Values estimated by a neural network for real and hypothetical materials (not simulated directly).

We ran ML-r²SCAN shifted to the HSE06 gap on SrLaAgS3 (Cmcm) and found that its refractive index nc at 589 nm is 2.54. We ran ML-r²SCAN shifted to the HSE06 gap on rhombohedral Tl6UO12 (R-3) and found that its refractive index nc at 589 nm is 2.56. We ran ML-r²SCAN+rVV10 shifted to the HSE06 gap on monoclinic Cd2ThTe2S2 (P21/m) and found that its refractive index nc at 589 nm is 3.05. When orthorhombic KAsSe2S (Immm) is calculated with ML-r²SCAN+rVV10 shifted to the HSE06 gap, the refractive index nc at 589 nm is 2.92.